Values estimated by a neural network:

BaAu2In2 in I4/mmm was studied in ML-r²SCAN, where its luminous transmittance T_lum for a 10 nm thin film equals 32 %.
Within ML-r²SCAN, ZnCu4S4 in I-42m is found to have a luminous transmittance T_lum for a 10 nm thin film of 92 %.
Within ML-r²SCAN, Cr6Si2B in P-62m is found to have a luminous transmittance T_lum for a 10 nm thin film of 18 %.
Within ML-r²SCAN, Ni8SrP2 in C2/m is found to have a luminous transmittance T_lum for a 10 nm thin film of 27 %.
Within ML-r2SCAN+rVV10, Al7Ag4 in C2/m is found to have a luminous transmittance T_lum for a 10 nm thin film of 13 %.
RhY2C6 in Pbam was studied in ML-r²SCAN, where its luminous transmittance T_lum for a 10 nm thin film equals 48 %.
Within ML-r²SCAN, Pt3NbMg2 in Cmmm is found to have a luminous transmittance T_lum for a 10 nm thin film of 22 %.
Within ML-r²SCAN, AlNbZr2 in P4_2/mmc is found to have a luminous transmittance T_lum for a 10 nm thin film of 20 %.
ZnTi4B6 in P-6m2 was studied in ML-r²SCAN, where its luminous transmittance T_lum for a 10 nm thin film equals 25 %.
Within ML-r²SCAN, CoTiV2 in P4/mmm is found to have a luminous transmittance T_lum for a 10 nm thin film of 16 %.
Within ML-r²SCAN, PrIr2Sb2 in P4/nmm is found to have a luminous transmittance T_lum for a 10 nm thin film of 31 %.
In2LaBa2 in P-3m1 was studied in ML-r²SCAN, where its luminous transmittance T_lum for a 10 nm thin film equals 30 %.